# Predictions of a model fitted to DFT for real and hypothetical materials (not simulated directly)

At the ML-r²SCAN+rVV10 with HSE06 band edges level, P-3m1 BaMg2Bi2(10-11) on P2/c MgWO4(110) shows an Ev(BaMg2Bi2) - Ev(MgWO4) of 4.9 eV.